Predictions of a model fitted to DFT for possibly hypothetical materials (not simulated directly).

With ML-r2SCAN+rVV10, we obtain for a-Zr0.48Al0.43W0.09O1.875 (remark: a learned potential made the glass) a Young's modulus of 130 GPa.

Calculations on amorphous Si0.55B0.3K0.15Ox with ML-r2SCAN+rVV10 (remark: a learned potential made the glass) yield a Young's modulus of 38.2 GPa.

With ML-r2SCAN+rVV10, we obtain for a-Zr0.41Ti0.25Ca0.23La0.11O1.715 (remark: a learned potential made the glass) a Young's modulus of 108 GPa.

With ML-r2SCAN+rVV10, we obtain for a-Ge52Se28Te20 (remark: a learned potential made the glass) a Young's modulus of 31.5 GPa.

Calculations on a-Ta0.51Hf0.37Nb0.12O2.315 with ML-r2SCAN+rVV10 (remark: a learned potential made the glass) yield a Young's modulus of 104 GPa.

With ML-r2SCAN, we obtain for amorphous B14Fe83P3 alloy (remark: a learned potential made the glass; the modulus is about 15% above a fully relaxed glass's) a Young's modulus of 161 GPa.

With ML-r2SCAN+rVV10, we obtain for a-Ba0.48Hf0.32Zr0.2O1.52 (remark: a learned potential made the glass) a Young's modulus of 68 GPa.

Calculations on amorphous In68Ga21W11 oxide with ML-r2SCAN+rVV10 (remark: a learned potential made the glass) yield a Young's modulus of 100 GPa.

Calculations on a-Ge35S19Se46 with ML-r2SCAN+rVV10 (remark: a learned potential made the glass) yield a Young's modulus of 17.7 GPa.

Calculations on amorphous N62Si32Ti6 oxide with ML-r2SCAN+rVV10 (remark: a learned potential made the glass) yield a Young's modulus of 46.8 GPa.

With ML-r2SCAN+rVV10, we obtain for amorphous Ti72Al15Nb13 oxide (remark: a learned potential made the glass) a Young's modulus of 121 GPa.

With ML-r2SCAN+rVV10, we obtain for a-Ge11In55Se34 (remark: a learned potential made the glass) a Young's modulus of 39.7 GPa.